# Estimates from a network trained on simulations (not simulated directly)

Crystal	Functional	Work per unit area to rigidly separate the interface [J m-2]
monolayer MoSSe (S side down) on Ti(0001)	ML-r2SCAN+rVV10	3.07
monolayer h-BN/TaS2 interface	ML-r2SCAN+rVV10	0.28
monolayer HfS2 on MoSi2(110)	ML-r2SCAN+rVV10	0.76
monolayer InSe on NiTe2	ML-r2SCAN+rVV10	0.27
monolayer PbI2/Mg(10-10) interface	ML-r2SCAN+rVV10	0.21
monolayer arsenene/Pb(111) interface	ML-r2SCAN+rVV10	0.41
monolayer MoTe2/Tl(0001) interface	ML-r2SCAN+rVV10	0.48
monolayer MoSi2N4/Mo(100) interface	ML-r2SCAN+rVV10	1.06
monolayer arsenene/Ru(0001) interface	ML-r2SCAN+rVV10	2.04
monolayer Bi2Se3/Sb(01-12) interface	ML-r2SCAN+rVV10	0.34
monolayer HfSe2/Ru(11-20) interface	ML-r2SCAN+rVV10	2.11
monolayer MoSSe (S side down) on Al(100)	ML-r2SCAN+rVV10	0.49
monolayer GaSe on VTe2	ML-r2SCAN+rVV10	0.25
monolayer SnSe2/Mo(110) interface	ML-r2SCAN+rVV10	6.36
monolayer GaSe/PtTe interface	ML-r2SCAN+rVV10	0.28
monolayer PdS2/Cu(110) interface	ML-r2SCAN+rVV10	1.32